Surrogate-model predictions

Within surrogate r²SCAN+rVV10, the LaCu2(0001)/nickel disilicide (111) interface is found to have a work of separation W_sep of 2.89 J m⁻².

Within surrogate r²SCAN+rVV10, the sodium tantalate (010) (orthorhombic perovskite type)/niobium(110) interface (remark: this method failed a lab check: a work of adhesion's change between two substrates) is found to have a work of separation W_sep of 1.07 J m⁻².

the lanthanum tristannide (110)/scandium monosilicide (001) interface was studied in surrogate r²SCAN+rVV10, where its work of separation W_sep equals 1.58 J m⁻².

the titanium monoboride (101) (FeB type)/platinum(111) interface was studied in surrogate r²SCAN+rVV10 (remark: this method has passed no lab check, and failed one on pairs that react), where its work of separation W_sep equals 4.55 J m⁻².

I4/mmm WSi2(001) on F-43m GaN(110) was studied in surrogate r²SCAN+rVV10 (remark: this method failed a lab check: work of separation), where its work of separation W_sep equals 3.17 J m⁻².

the YNi2(110)/zinc(0001) interface was studied in surrogate r²SCAN+rVV10, where its work of separation W_sep equals 2.78 J m⁻².

I4/m Ba2CaWO6(110) on P4/nmm PrSF(001) was studied in surrogate r²SCAN+rVV10, where its work of separation W_sep equals 0.8 J m⁻².

Within surrogate r²SCAN+rVV10, the trivanadium silicide (100)/calcium oxide (100) interface (remark: this method failed a lab check: work of separation) is found to have a work of separation W_sep of 1.65 J m⁻².

P-31c Ti3O(10-10) on P63mc CdBr2(0001) [4H polytype] was studied in surrogate r²SCAN+rVV10 (remark: this method failed a lab check: work of separation), where its work of separation W_sep equals 1.16 J m⁻².

the InGaAs2(100) [zincblende (110)]/lithium iodide (110) interface was studied in surrogate r²SCAN+rVV10, where its work of separation W_sep equals 0.6 J m⁻².

Within surrogate r²SCAN+rVV10, the FeNi(001)/La4Ti3O12(10-14) interface (remark: this method failed a lab check: work of separation) is found to have a work of separation W_sep of 1.38 J m⁻².

Mo(110) on LiYF4(101) (scheelite structure) was studied in surrogate r²SCAN+rVV10 (remark: this method failed a lab check: a work of adhesion's change between two substrates), where its work of separation W_sep equals 0.57 J m⁻².

the HoMg(100)/Ti2InN(0001) interface was studied in surrogate r²SCAN+rVV10, where its work of separation W_sep equals 3.08 J m⁻².

Within surrogate r²SCAN+rVV10, the Zr-terminated zirconium diboride (0001) (aluminium diboride type)/potassium(110) interface (remark: this method has passed no lab check, and failed one on pairs that react) is found to have a work of separation W_sep of 1.3 J m⁻².

the nickel(100)/trichromium silicide (110) interface was studied in surrogate r²SCAN+rVV10, where its work of separation W_sep equals 4.87 J m⁻².

Within surrogate r²SCAN+rVV10, Pa-3 CoS2(100) on P6/mmm YSi2(10-10) is found to have a work of separation W_sep of 2.28 J m⁻².

Pm-3m HoTl(100) on R-3m Bi(01-12) was studied in surrogate r²SCAN+rVV10, where its work of separation W_sep equals 1.91 J m⁻².

the α-W(110)/SrPd5(10-10) interface was studied in surrogate r²SCAN+rVV10, where its work of separation W_sep equals 4.55 J m⁻².

Within surrogate r²SCAN+rVV10, the Ti3AlC(100)/trinickel phosphide (110) interface is found to have a work of separation W_sep of 3.85 J m⁻².

Within surrogate r²SCAN+rVV10, P4/mmm PdHg(101) on Pm-3n V3Sb(110) is found to have a work of separation W_sep of 3.41 J m⁻².

Fm-3m Cu(111) on Imm2 Cu2SnTe3(010) was studied in surrogate r²SCAN+rVV10, where its work of separation W_sep equals 1.31 J m⁻².

the MgCu2(100)/K2PtS2(001) interface was studied in surrogate r²SCAN+rVV10 (remark: this method failed a lab check: work of separation), where its work of separation W_sep equals 0.92 J m⁻².

Within surrogate r²SCAN+rVV10, the trititanium aluminide (10-10)/Pt3Si(110) interface is found to have a work of separation W_sep of 5.14 J m⁻².

the hafnium nitride (100)/tellurium trioxide (10-11) interface was studied in surrogate r²SCAN+rVV10 (remark: this method failed a lab check: work of separation), where its work of separation W_sep equals 6.27 J m⁻².